β-Ga2O3(100)/Sc3RuC4 interface by ML-r²SCAN => interface energy -3.41 J/m²
Si(110)/RhGe interface by ML-r²SCAN => interface energy 0.17 J/m²
CdS(0001)/ScIn3 interface by ML-r²SCAN => interface energy -0.72 J/m²
BeTe(001)/VZn3 interface by ML-r²SCAN => interface energy 0.88 J/m²
NiSi on β-Ga2O3(-201) by ML-r²SCAN => interface energy -0.21 J/m²
GaN(000-1)/ErSi interface by ML-r²SCAN => interface energy 0.44 J/m²
ZnTe(110)/Au2Ga interface by ML-r²SCAN => interface energy 0.50 J/m²
BP(001)/AuZn interface by ML-r²SCAN => interface energy 0.91 J/m²
PdBi2 on 6H-SiC(0001) by ML-r²SCAN => interface energy 1.42 J/m²
Ga2AsP(001)/WNi4 interface by ML-r²SCAN => interface energy 0.64 J/m²
O-terminated diamond(110)/NbRh interface by ML-r²SCAN => interface energy -2.25 J/m²
CdSe(10-10)/VSi2 interface by ML-r²SCAN => interface energy 1.61 J/m²
c-BN(110)/YPd3 interface by ML-r²SCAN => interface energy 3.38 J/m²
Ge(100)/Ta2AlC interface by ML-r²SCAN => interface energy 0.85 J/m²
Si(100)/ErAs interface, with interfacial Li by ML-r²SCAN => interface energy 1.05 J/m²
Si(110)/Ni3Sn4 interface by ML-r²SCAN => interface energy 0.65 J/m²
6H-SiC(000-1)/AuCu3 interface by ML-r²SCAN => interface energy 1.64 J/m²
O-terminated diamond(110)/Hf3Rh5 interface by ML-r²SCAN => interface energy -1.36 J/m²
c-BN(110)/ZrOs2 interface by ML-r²SCAN => interface energy 3.47 J/m²
Lu3Si5 on 3C-SiC(110) by ML-r²SCAN => interface energy 1.78 J/m²
InP(110)/BaGe6 interface by ML-r²SCAN => interface energy -0.11 J/m²
InP(100)/VSn2 interface by ML-r²SCAN => interface energy 0.66 J/m²
InAlP2(110)/NiAl interface by ML-r²SCAN => interface energy 1.24 J/m²
La2Sb on AlGaN2(10-10) by ML-r²SCAN => interface energy -0.12 J/m²
Ca5Au2 on AlN(0001) by ML-r²SCAN => interface energy 1.40 J/m²
ZrAg on Ga2AsP(110) by ML-r²SCAN => interface energy -0.67 J/m²
TaRh3 on Ge(001) by ML-r²SCAN => interface energy 0.51 J/m²
AlGaSb2(110)/ZrVSi interface by ML-r²SCAN => interface energy 0.65 J/m²
CdS(0001)/NiGa interface by ML-r²SCAN => interface energy 0.79 J/m²
O-terminated diamond(110)/ScCu2Ga interface by ML-r²SCAN => interface energy -2.76 J/m²
AlN(0001)/RuZn3 interface by ML-r²SCAN => interface energy 1.77 J/m²
GaN(000-1)/Rh3Se8 interface by ML-r²SCAN => interface energy 1.59 J/m²